ML estimates for real and hypothetical materials (not simulated directly):

With an ML model of the study of adsorption in HSE06 (starting from r2SCAN's structures), we obtain for the (71-1) surface of Pd8Ge2Te in C2/m an adsorption energy E_ads of Cl at the HSE06 level of -0.70 eV.
Calculations on the (110) surface of Ti2V2Cu in I4/mmm with ML-RPBE yield an Ead of H using RPBE of -0.91 eV.
With an ML model of the study of adsorption in HSE06 (starting from r2SCAN's structures), we obtain for the (201) surface plane of orthorhombic ZrCo6Al5 in #65 an adsorption energy E_ads of H at the HSE06 level of -0.96 eV.
Calculations on the (10-11) surface of RbFrIn2O4 in R-3m with an ML model of the study of adsorption in HSE06+D4 (starting from r2SCAN's structures) yield a CO adsorption energy (HSE06+D4) of -1.13 eV.
With ML-RPBE, we obtain for the (10-4) surface plane of triclinic Lu4Hf3O12 in #2 a RPBE-calculated adsorption energy E_ads for OOH of 4.19 eV.
With ML-RPBE, we obtain for the (111) surface plane of cubic Ba2PdTaO6 in #225 a RPBE-calculated adsorption energy E_ads for OH of 0.16 eV.
With an ML model of the study of adsorption in HSE06+D4 (starting from r2SCAN+rVV10's structures), we obtain for the (001) surface plane of tetragonal AgAl2AsS2 in #119 an O adsorption energy (HSE06+D4) of 1.95 eV.
With an ML model of the study of adsorption in HSE06 (starting from r2SCAN's structures), we obtain for the (112) surface plane of orthorhombic Pd3Tl2P in #63 an adsorption energy E_ads of S at the HSE06 level of -0.73 eV.
With ML-RPBE, we obtain for the (0001) surface plane of rhombohedral Zr2MnPt3 in #166 an Ead of H using RPBE of -0.47 eV.
With an ML model of the study of adsorption in HSE06+D4 (starting from r2SCAN's structures), we obtain for the (10-1) surface plane of monoclinic La6GeHg5 in #12 a H adsorption energy (HSE06+D4) of -0.71 eV.
With an ML model of the study of adsorption in HSE06+D4 (starting from r2SCAN's structures), we obtain for the (110) surface plane of orthorhombic ScMoB3 in #63 an OH adsorption energy (HSE06+D4) of -2.08 eV.
With ML-DFT (r2SCAN), we obtain for the (021) surface plane of orthorhombic Zn7Si7PPdPt8 in #47 an energy of fluorine adsorption with the regularized-restored SCAN (r²SCAN) functional of -1.38 eV.
With an ML model of the study of adsorption in HSE06 (starting from r2SCAN's structures), we obtain for the (110) surface plane of cubic CoFeRh4S8 in #216 an adsorption energy E_ads of H at the HSE06 level of -0.41 eV.
Calculations on the (30-31) surface of SrCu3Si2 in P6/mmm with ML-BEEF-vdW, on RPBE's structures yield a H adsorption energy (BEEF-vdW) of -0.43 eV.
Calculations on the (001) surface plane of tetragonal Ir8Pd3Co in #123 with ML-RPBE yield a RPBE-calculated adsorption energy E_ads for CO of -1.27 eV.
Calculations on the (20-1) surface plane of monoclinic Mg5CdS6 in #12 with ML-RPBE yield an Ead of H using RPBE of 1.57 eV.
With ML-RPBE, we obtain for the (0001) surface of HfNbCAs in P-3m1 an Ead of H using RPBE of -0.91 eV.
With an ML model of the study of adsorption in HSE06+D4 (starting from r2SCAN's structures), we obtain for the (100) surface plane of tetragonal K3BP2 in #127 a CO adsorption energy (HSE06+D4) of -0.42 eV.
With ML-DFT (r2SCAN), we obtain for the (111) surface plane of monoclinic As4O8 in #15 a r²SCAN adsorption energy of NH2 of 0.68 eV.
With an ML model of the study of adsorption in HSE06 (starting from r2SCAN's structures), we obtain for the (111) surface plane of orthorhombic LaRu2N2 in #70 an adsorption energy E_ads of H at the HSE06 level of -0.90 eV.
Calculations on the (021) surface of Zr32InC24N7 in Pmmm with ML-DFT (r2SCAN) yield an energy of oxygen adsorption with the regularized-restored SCAN (r²SCAN) functional of -1.23 eV.
Calculations on the (10-13) surface plane of hexagonal Mg4RhPdGe2 in #187 with ML-RPBE yield an Ead of O using RPBE of -0.80 eV.
Calculations on the (011) surface plane of orthorhombic Ca6Ni2In in #71 with ML-RPBE yield an Ead of C using RPBE of 2.40 eV.
Calculations on the (001) surface plane of tetragonal YTc3Si in #129 with ML-RPBE yield an Ead of H using RPBE of -0.33 eV.